compound	functional	density [g cm⁻³]
melt-quenched amorphous Ge0.9Mg0.1O1.22N0.45	an ML model of a learned potential	3.7
melt-quenched amorphous Si0.97Ti0.03O1.38N0.41	an ML model of a learned potential	2.5
melt-quenched amorphous Se80Sb10Ga10	an ML model of a learned potential	4.6
amorphous Al46Ta45Sb9 oxide	an ML model of a learned potential	5.3